Surrogate-model predictions

ML-estimated r2SCAN+rVV10 gives the CuS(0001) [P63/mmc]/PrHg(110) [Pm-3m] interface a work of separation of 2.52 J/m².

ML-estimated r2SCAN+rVV10 gives the Pb(111)–TiAl-terminated Ti3AlN(001) (antiperovskite structure) interface (remark: this method has passed no lab check, and failed one on pairs that react) a work of separation of 1.64 J/m².

ML-estimated r2SCAN+rVV10 gives P4/mbm YB4(100) on Pm-3m ZrRu(111) a work of separation of 3.42 J/m².

ML-estimated r2SCAN+rVV10 gives Pnnm Pd2B(010) on Pm-3m BaSnO3(100) (remark: this method failed a lab check: work of separation) a work of separation of 1.45 J/m².